Machine-learning estimates, not calculations

crystal	theory	remark	W_sep [J m⁻²]
Nb3Al2C (100) on top of ScNi2 (100)	estimated r²SCAN+rVV10	-	4.2
P213 CoSi(111) on P-6m2 LiPd(10-10)	estimated r²SCAN+rVV10	-	3.3
TiSi2 (001) (Fddd) on top of RbSmSe2 (10-11)	estimated r²SCAN+rVV10	this method failed a lab check: work of separation	0.7
Ni (110) on top of cubic C (100)	estimated r²SCAN+rVV10	this method failed a lab check: work of separation	4.2
Pbam Ru5Si3(110) on Fm-3m GeTe(111)	estimated r²SCAN+rVV10	this method failed a lab check: work of separation	2.2
Ta (110) on top of Ru7B3 (10-10)	estimated r²SCAN+rVV10	-	5.6
R-3m B6As(01-12) on 6H SiC(0001)A	estimated r²SCAN+rVV10	-	3.4
V3B2 (110) on top of ZrTe3 (001)	estimated r²SCAN+rVV10	-	2.6